amorphous Ga68As32 oxide | ML-r2SCAN+rVV10 (remark: a learned potential made the glass) | mean coordination of the cations 4.56
amorphous Hf0.6Zr0.22Ta0.18O2.09 | ML-r2SCAN+rVV10 (remark: a learned potential made the glass) | mean coordination of the cations 6.39
amorphous zirconium boron oxynitride (B/(Zr+B) = 0.43, N/(N+O) = 0.18) | ML-r2SCAN+rVV10 (remark: a learned potential made the glass) | mean coordination of the cations 5.08
amorphous Si0.37Zn0.29Ga0.22Ge0.12O1.6 | ML-r2SCAN+rVV10 (remark: a learned potential made the glass) | mean coordination of the cations 4.18
amorphous Y55Mn23Al22 oxynitride with 15% N | ML-r2SCAN+rVV10 (remark: a learned potential made the glass) | mean coordination of the cations 5.45
amorphous Si40Ge29Mg24Sn7 oxide | ML-r2SCAN+rVV10 (remark: a learned potential made the glass) | mean coordination of the cations 4.39
amorphous Al67As33 oxide | ML-r2SCAN+rVV10 (remark: a learned potential made the glass) | mean coordination of the cations 4.57
amorphous aluminum yttrium oxynitride (Y/(Al+Y) = 0.2, N/(N+O) = 0.46) | ML-r2SCAN+rVV10 (remark: a learned potential made the glass) | mean coordination of the cations 4.52
amorphous Zr0.63Ta0.37O2.185 | ML-r2SCAN+rVV10 (remark: a learned potential made the glass) | mean coordination of the cations 6.31
amorphous W67La25Si8 oxide | ML-r2SCAN+rVV10 (remark: a learned potential made the glass) | mean coordination of the cations 5.54
amorphous Al41Te32As27 oxide | ML-r2SCAN+rVV10 (remark: a learned potential made the glass) | mean coordination of the cations 4.20
amorphous Te0.76Bi0.13Al0.11O1.88 | ML-r2SCAN+rVV10 (remark: a learned potential made the glass) | mean coordination of the cations 4.26